Estimates for ideal, clean interfaces

According to ML-r2SCAN+rVV10, Pm-3m CuAu3(100) on R-3 In6WO12(11-20) (remark: this method failed a lab check: work of separation) has a work of separation W_sep of 1.29 J m-2.